ML-DFT-r2SCAN predicts that the (001) face of tetragonal Co<sub>2</sub>TiAg [#123] has a work function of 4.03 eV.
ML-r²SCAN+rVV10 predicts that amorphous B51H49 at 1.373 g/cm³ (remark: a learned potential made the glass) has a Young's modulus of 51.2 GPa.
ML-r²SCAN+rVV10 with HSE06 band edges gives Fm-3m Al(110) on Fm-3m Cs2ZrCl6(100) (remark: this method failed a lab check) an electron barrier of 1.06 eV.
ML-DFT-r2SCAN gives rhombohedral GdMgB<sub>5</sub>O<sub>10</sub> [#155] a bulk modulus of 114 GPa.
ML-HSE06 with spin–orbit coupling gives the Al<sub>0.25</sub>Ga<sub>0.75</sub>As<sub>0.125</sub>P<sub>0.875</sub>/ZnSe interface, (110) orientation, at the in-plane lattice constant of GaP (remark: this method failed a lab check) a hole barrier from the first layer into the second of 0.22 eV.
ML-r²SCAN+rVV10 gives orthorhombic CuHgPS<sub>4</sub> [#33] a mean lattice thermal conductivity with one isotope of each element at 300 K by the Boltzmann equation in r2SCAN of 0.83 W/(m K).
ML-DFT-r2SCAN gives Tc<sub>3</sub>Sc/amorphous HfO<sub>2</sub> (remark: a learned potential made the glass) a unrelaxed work of separation of 3.57 J/m².
ML-DFT-r2SCAN gives amorphous Ge<sub>25</sub>As<sub>9</sub>Te<sub>32</sub>S<sub>34</sub> (remark: a learned potential made the glass) a static dielectric constant of 13.3.
ML-DFT-r2SCAN gives tetragonal YFeRuP<sub>2</sub> [#119] a shear modulus of 105 GPa.
ML-r²SCAN+rVV10 gives Pd (111)/Ni<sub>2</sub>Si (101) (remark: this method failed a lab check) a work of separation of 3.97 J/m².
ML-r²SCAN+rVV10 gives amorphous 60Ta<sub>2</sub>O<sub>5</sub>·31Nb<sub>2</sub>O<sub>5</sub>·9La<sub>2</sub>O<sub>3</sub> (remark: a learned potential made the glass) a Young's modulus of 80 GPa.
ML-DFT-r2SCAN gives Ru3Be on amorphous HfO2 (remark: a learned potential made the glass; this method failed a lab check) an effective work function of 4.26 eV.
ML-r²SCAN+rVV10 predicts that amorphous Hf59Ca34La7 oxide (remark: a learned potential made the glass) has a formation energy of -3.61 eV/atom.
ML-r²SCAN+rVV10 with HSE06 band edges gives S on Zn's site in Cd2ZnS3 [Imm2] (remark: further charges may be stable) a transition level above valence band (+1/0) of 0.73 eV.
ML-PBEsol with spin–orbit coupling gives tetragonal Ti<sub>5</sub>TaSn<sub>2</sub> [#115] a phonon-limited resistivity at 300 K of 135 μΩ cm.
ML-DFT-HSE06 gives triclinic Sr<sub>4</sub>Si<sub>3</sub>Te<sub>2</sub>S<sub>8</sub>O [#2] an electronic permittivity of 4.84.
ML-DFT-r2SCAN gives tetragonal ordered Hg<sub>0.5</sub>Zn<sub>0.5</sub>GeP<sub>2</sub> [#82] an electronic permittivity of 12.2.
ML-r²SCAN+rVV10 on a learned potential's paths predicts that phosphorus hopping between interstitial positions in cubic NaMgP [#216] (path: the easiest) has a migration barrier of 0.95 eV.
ML-DFT-r2SCAN predicts that Co<sub>51</sub>Fe<sub>34</sub>Y<sub>15</sub> glass (remark: a learned potential made the glass; the modulus is about 15% above a fully relaxed glass's) has a Young's modulus of 109 GPa.
ML-r²SCAN+rVV10 with HSE06 band edges gives fcc Cu (100) on cubic CsPbCl<sub>3</sub> (100) (remark: this method failed a lab check) an electron barrier of 0.57 eV.
ML-DFT-r2SCAN predicts that Be5Sb6Te14As4S2 [P21212] has a bulk modulus of 24.2 GPa.
ML-r²SCAN+rVV10 gives the hexagonal Nb<sub>2</sub>AlC (0001)/cubic SrS (100) interface (remark: this method failed a lab check) a work of separation of 1.23 J/m².
ML-r²SCAN+rVV10 gives the (011) face of monoclinic potassium hexachloroplumbate (K<sub>2</sub>PbCl<sub>6</sub>) [#14] (from the bulk band edges) an ionization energy of 7.72 eV.
ML-r²SCAN+rVV10 predicts that the cubic ZrC (100)/cubic ScPd<sub>3</sub> (111) interface (remark: this method failed a lab check) has a work of separation of 2.73 J/m².
ML-r²SCAN+rVV10 gives the (103) face of tetragonal K<sub>2</sub>Ga<sub>7</sub>Sn [#115] a surface energy of 0.69 J/m².
ML-r²SCAN+rVV10 predicts that hexagonal K<sub>3</sub>TaSn<sub>4</sub>Se<sub>7</sub>S<sub>5</sub> [#194] has a predicted band gap of 1.03 eV.
ML-r²SCAN+rVV10 predicts that amorphous Si64Al14Ti12Sr10 oxide (remark: a learned potential made the glass) has a density of 2.71 g/cm³.
ML-r²SCAN and r²SCAN+rVV10 predicts that Li2SiSe3 [Cmc21] has a static dielectric constant of 7.2.
ML-r²SCAN+rVV10 predicts that orthorhombic Ba<sub>4</sub>Se<sub>3</sub>O [#47] has an electron effective mass of 0.46 electron masses.
ML-r²SCAN+rVV10 gives amorphous Si<sub>0.53</sub>Al<sub>0.29</sub>Zr<sub>0.18</sub>O<sub>1.281</sub>N<sub>0.383</sub> (remark: a learned potential made the glass) a Young's modulus of 124 GPa.
ML-DFT-HSE06 predicts that Se on B's site in HgBSe2 [Aea2] (remark: further charges may be stable) has a transition level above valence band (0/-1) of 0.86 eV.
ML-DFT-r2SCAN gives an amorphous SiO<sub>2</sub>/HfO<sub>2</sub> gate stack with 50% Lu–50% Rb oxide dipole layer (remark: a learned potential made the glass; this method failed a lab check; the HfO2 is largely crystalline) a threshold shift of -1.133 V.